Estimates for ideal, clean interfaces

| compound | method | remark | result |
|---|---|---|---|
| fluorite-type NiSi2(111)/tetragonal BaSrTi2O6(100) [perovskite (110)] | ML-r²SCAN+rVV10 | this method failed a lab check: work of separation | work of separation per unit area 1.34 J/m2 |
| tetragonal TiH2(101)/cubic KCl(100) | ML-r²SCAN+rVV10 | this method failed a lab check: work of separation | work of separation per unit area 0.23 J/m2 |
| hexagonal MoN(10-10)/B2 TbMg(100) | ML-r²SCAN+rVV10 | - | work of separation per unit area 3.47 J/m2 |
| Fddd TiGe2(111) on Fd-3m C(111) | ML-r²SCAN+rVV10 | this method failed a lab check: work of separation | work of separation per unit area 4.26 J/m2 |
| Fm-3m K2SnCl6(100) on P4/nmm AcOCl(001) | ML-r²SCAN+rVV10 | - | work of separation per unit area 0.3 J/m2 |
| Ir(001) bonded to Ni2B(112) (CuAl2 structure) | ML-r²SCAN+rVV10 | this method has passed no lab check, and failed one on pairs that react | interface separation energy 4.91 J/m2 |
| Pt(001) bonded to YAlO3(001) (orthorhombic perovskite structure) | ML-r²SCAN+rVV10 | this method failed a lab check: a work of adhesion's change between two substrates | interface separation energy 1.64 J/m2 |
| tetragonal Sn(110)/tetragonal MoSi2(001) | ML-r²SCAN+rVV10 | - | work of separation per unit area 1.58 J/m2 |
| I4/mcm Nb5Ge3(211) on Pm-3m TbZn(100) | ML-r²SCAN+rVV10 | - | work of separation per unit area 3.21 J/m2 |
| cubic Fe(100)/spinel Mg2GeO4(110) | ML-r²SCAN+rVV10 | this method failed a lab check: work of separation | work of separation per unit area 1.95 J/m2 |
| trigonal CaMg2Sb2(0001)/trigonal ZrS2(0001) | ML-r²SCAN+rVV10 | - | work of separation per unit area 0.48 J/m2 |
| cubic TiIr3(100)/orthorhombic IrSi(101) | ML-r²SCAN+rVV10 | - | work of separation per unit area 4.78 J/m2 |
| orthorhombic ZrGe2(010)/tetragonal Nb5Te4(110) | ML-r²SCAN+rVV10 | - | work of separation per unit area 1.49 J/m2 |
| P-6m2 InSe(0001) on I4/mmm Th2N2Te(101) | ML-r²SCAN+rVV10 | - | work of separation per unit area 0.49 J/m2 |
| tetragonal Mo3B2(201)/tetragonal CoSn2(101) | ML-r²SCAN+rVV10 | - | work of separation per unit area 3.3 J/m2 |
| orthorhombic BaPd(010)/D022 NbGa3(001) | ML-r²SCAN+rVV10 | - | work of separation per unit area 1.31 J/m2 |
| F-43m LuNiSb(110) on Pm-3m SrTiO3(110) | ML-r²SCAN+rVV10 | - | work of separation per unit area 1.73 J/m2 |
| Fm-3m NdSb(100) on I41md TaAs(001) | ML-r²SCAN+rVV10 | - | work of separation per unit area 2.11 J/m2 |
| cubic ZrB12(100)/cubic Laves phase YPt2(100) | ML-r²SCAN+rVV10 | - | work of separation per unit area 3.76 J/m2 |
| cubic C(111)/hexagonal MoS2(0001) | ML-r²SCAN+rVV10 | - | work of separation per unit area 0.99 J/m2 |
| orthorhombic YGe3(010)/hexagonal Zr(0001) | ML-r²SCAN+rVV10 | - | work of separation per unit area 4.18 J/m2 |
| cubic HfRu(111)/MAX-phase V2GaC(0001) | ML-r²SCAN+rVV10 | - | work of separation per unit area 4.94 J/m2 |
| Pm-3m RuAl(111) on P4/nmm SrHBr(001) | ML-r²SCAN+rVV10 | this method failed a lab check: work of separation | work of separation per unit area 0.69 J/m2 |
| D88 Ti5Si3(0001)/trigonal HfSe2(0001) | ML-r²SCAN+rVV10 | this method failed a lab check: work of separation | work of separation per unit area 1.51 J/m2 |
| Fm-3m Mg2Si(110) on Pnma Mg2SiO4(100) | ML-r²SCAN+rVV10 | - | work of separation per unit area 0.83 J/m2 |
| body-centered tetragonal In(110)/cubic YNiBi(100) | ML-r²SCAN+rVV10 | this method failed a lab check: work of separation | work of separation per unit area 1.55 J/m2 |
| tetragonal Ta2Ni(110)/rhombohedral KLaO2(0001) | ML-r²SCAN+rVV10 | this method failed a lab check: work of separation | work of separation per unit area 0.59 J/m2 |
| B2 TbMg(100)/orthorhombic LaRh(010) | ML-r²SCAN+rVV10 | - | work of separation per unit area 1.36 J/m2 |
| P6/mmm LaGa2(10-11) on Pm-3m HoHg(110) | ML-r²SCAN+rVV10 | - | work of separation per unit area 1.97 J/m2 |
| cubic NbO(100)/SiC(100) (F-43m) | ML-r²SCAN+rVV10 | this method failed a lab check: work of separation | work of separation per unit area 5.46 J/m2 |
| hexagonal Be(10-11)/cubic ScSe(100) | ML-r²SCAN+rVV10 | - | work of separation per unit area 1.5 J/m2 |
| hexagonal InN(11-20)/L-Mg2NF(001) | ML-r²SCAN+rVV10 | - | work of separation per unit area 1.86 J/m2 |